Sn3HoLaSr3Te12 [No. 26] was studied in ML-DFT-HSE06 (remark: 4f levels left out), where its predicted band gap equals 0.37 eV.

Ti3Rh5 on top of Cd2SeTe(001) was studied in ML-r²SCAN with HSE06 band edges (remark: this method failed a lab check), where its electron barrier equals 0.11 eV.